Surrogate-model predictions

compound & functional & remark & result \\
\hline
Pnnm Pd2B(101) on P42/mnm IrO2(100) & ML-r²SCAN+rVV10 & - & separation work 2.33 J/m^2 \\
cubic TiW(100) [bcc (100)]/trigonal SnS₂(0001) junction & ML-r²SCAN+rVV10 & this method failed a lab check: work of separation & separation work 4.16 J/m^2 \\
cubic TmTl(110)/cubic NdMg₂(100) junction & ML-r²SCAN+rVV10 & - & separation work 1.81 J/m^2 \\
Pb(001)–AlN(101̄0) (wurtzite type) interface & ML-r²SCAN+rVV10 & this method failed its lab check & ideal work of separation (W_sep) 0.95 J/m^2 \\